Output of a DFT surrogate for known or invented materials (not simulated directly)

1. KNbO3/PbHfO3 on Sr0.5Pb0.5HfO3(001): an ML model of a dielectric-dependent hybrid + SOC (remark: this method failed a lab check) hole barrier from the first layer into the second -0.46 eV
2. junction between BaZrxTi1−xO3 (x = 0.25) and SrxCa1−xZrO3 (x = 0.5) on SrTiO3(001): an ML model of a dielectric-dependent hybrid + SOC (remark: this method failed a lab check) hole barrier from the first layer into the second 0.52 eV
3. junction between β-Al0.25In0.25Ga1.5O3 and β-AlGaO3 on β-In0.25Ga1.75O3(010): an ML model of a dielectric-dependent hybrid + SOC (remark: this method failed a lab check) hole barrier from the first layer into the second 0.00 eV
4. NaTaO3/SrSnO3 on BaTiO3(001): an ML model of a dielectric-dependent hybrid + SOC (remark: this method failed a lab check) hole barrier from the first layer into the second 0.52 eV
5. junction between NaSbO3 and La0.5Bi0.5Sc0.5In0.5O3 on KTaO3(001): an ML model of a dielectric-dependent hybrid + SOC (remark: this method failed a lab check) hole barrier from the first layer into the second -1.37 eV
6. junction between Ba0.5Pb0.5Hf0.25Ti0.75O3 and BaTiO3 on PrScO3(001): an ML model of a dielectric-dependent hybrid + SOC (remark: this method failed a lab check) hole barrier from the first layer into the second 0.30 eV
7. junction between SrxPb1−xSnO3 (x = 0.5) and LaScO3 on SrZrO3(001): an ML model of a dielectric-dependent hybrid + SOC (remark: this method failed a lab check) hole barrier from the first layer into the second 0.43 eV
8. junction between PbSnO3 and AgNbO3 on PbSnO3(001): an ML model of a dielectric-dependent hybrid + SOC (remark: this method failed a lab check) hole barrier from the first layer into the second -0.21 eV
9. junction between PbTiO3 and KNbO3 on AgNbO3(001): an ML model of a dielectric-dependent hybrid + SOC (remark: this method failed a lab check) hole barrier from the first layer into the second 1.07 eV
10. junction between β-(AlxGa1−x)2O3 (x = 0.625) and β-Al0.25In0.5Ga1.25O3 on β-Al0.5In0.25Ga1.25O3(001): an ML model of a dielectric-dependent hybrid + SOC (remark: this method failed a lab check) hole barrier from the first layer into the second -0.37 eV
11. junction between LaScO3 and KTaO3 on SrTiO3(001): an ML model of a dielectric-dependent hybrid + SOC (remark: this method failed a lab check) hole barrier from the first layer into the second 0.28 eV
12. junction between LaxBi1−xLuO3 (x = 0.5) and Ba0.5Ca0.5Hf0.75Ge0.25O3 on PrScO3(001): an ML model of a dielectric-dependent hybrid + SOC (remark: this method failed a lab check) hole barrier from the first layer into the second 1.50 eV
13. junction between β-(AlxGa1−x)2O3 (x = 0.375) and β-Al1.5In0.25Ga0.25O3 on β-AlGaO3(010): an ML model of a dielectric-dependent hybrid + SOC (remark: this method failed a lab check) hole barrier from the first layer into the second 0.21 eV
14. junction between LaBiO3 and SrZrxSn1−xO3 (x = 0.25) on SrHfO3(001): an ML model of a dielectric-dependent hybrid + SOC (remark: this method failed a lab check) hole barrier from the first layer into the second 1.35 eV
15. junction between SrHfxSn1−xO3 (x = 0.75) and NaNbxSb1−xO3 (x = 0.75) on BaHf0.75Sn0.25O3(001): an ML model of a dielectric-dependent hybrid + SOC (remark: this method failed a lab check) hole barrier from the first layer into the second -0.64 eV
16. junction between β-(InxGa1−x)2O3 (x = 0.125) and β-(InxGa1−x)2O3 (x = 0.25) on β-Ga2O3(010): an ML model of a dielectric-dependent hybrid + SOC (remark: this method failed a lab check) hole barrier from the first layer into the second -0.07 eV
17. β-Al0.75In0.5Ga0.75O3/β-Al0.25Ga1.75O3 on β-AlGaO3(001): an ML model of a dielectric-dependent hybrid + SOC (remark: this method failed a lab check) hole barrier from the first layer into the second 0.21 eV
18. junction between BaZrxTi1−xO3 (x = 0.75) and BaxPb1−xHfO3 (x = 0.5) on BiScO3(001): an ML model of a dielectric-dependent hybrid + SOC (remark: this method failed a lab check) hole barrier from the first layer into the second -0.73 eV
19. junction between β-Al0.75In0.5Ga0.75O3 and β-AlxIn1−xGaO3 (x = 0.75) on β-In2O3(010): an ML model of a dielectric-dependent hybrid + SOC (remark: this method failed a lab check) hole barrier from the first layer into the second -0.01 eV
20. junction between β-(InxGa1−x)2O3 (x = 0.25) and β-Al1.25In0.5Ga0.25O3 on β-Ga2O3(010): an ML model of a dielectric-dependent hybrid + SOC (remark: this method failed a lab check) hole barrier from the first layer into the second 0.18 eV
21. Ba0.5Pb0.5TiO3/NaTaO3 on BaTi0.75Ge0.25O3(001): an ML model of a dielectric-dependent hybrid + SOC (remark: this method failed a lab check) hole barrier from the first layer into the second 1.01 eV
22. SrHfO3/AgNbO3 on BiScO3(001): an ML model of a dielectric-dependent hybrid + SOC (remark: this method failed a lab check) hole barrier from the first layer into the second -1.28 eV
23. junction between KxAg1−xNbO3 (x = 0.5) and SrSnO3 on BaHf0.25Ti0.75O3(001): an ML model of a dielectric-dependent hybrid + SOC (remark: this method failed a lab check) hole barrier from the first layer into the second 0.98 eV
24. Ca0.5Pb0.5TiO3/BaZr0.5Ti0.5O3 on CaZr0.5Ge0.5O3(001): an ML model of a dielectric-dependent hybrid + SOC (remark: this method failed a lab check) hole barrier from the first layer into the second 1.49 eV